Read every value below as a machine-learned estimate of what the stated method would give, not as a calculation or measurement. Some random noise has been added.

The value we adopt for the estimated r2SCAN relaxed separation energy per unit area of Ir(001)/ruthenium diboride-type RuB2(110) with 5.7e14 F atoms per square centimetre between film and substrate (remark: not checked against measurements) is 0.73 J/m2.
For the neutral binding energy (referenced to the two isolated neutral defects, positive if pairing is favoured) for Mo occupying one In site immediately neighbouring the In vacancy in bixbyite In2O3, the estimated HSE06 value is 3.3 eV.
Within the estimated HSE06 approximation, the interstitial detachment energy (cost of moving the added interstitial far from the cluster, all species neutral) for the complex formed when one Ag atom in an interstitial position joins a vacancy decorated with four Bi on adjacent substitutional sites in Si takes the value 0.26 eV.
With exchange and correlation described by estimated r2SCAN, the bulk-to-interface transfer energy (dopant energy at the best interface site minus that in the semiconductor) for a single N interstitial at the interface of amorphous Al2O3 on Si3Ge(001) (remark: an idealized interface; a learned potential made the glass) is -2.4 eV.
In the case of the 1NN complex of a single Co interstitial with Fe occupying one Ge site in Ge, the binding energy (neutral pair relative to its separate neutral parts, positive if bound) from estimated HSE06 is about 1.4 eV.
The value we adopt for the estimated r2SCAN work of separation of a film of Tl(0001) on B-ended W2B(001) (CuAl2 structure) with Si at 3.2 atoms per nm² at the interface (remark: not checked against measurements) is about 1.0 J/m².
At the estimated r2SCAN level, the best-site segregation energy (interface minus semiconductor interior) for the Pd2Ge/Ge(111) heterointerface hosting Al at an interstitial site (remark: an idealized interface) is about -3.5 eV.
Evaluating the dopant segregation energy (positive if the dopant prefers the semiconductor interior to every interface site) for HfN on Si(110) with one Ga atom in place of a host Si atom at the interface (remark: an idealized interface) with estimated r2SCAN gives -0.75 eV.
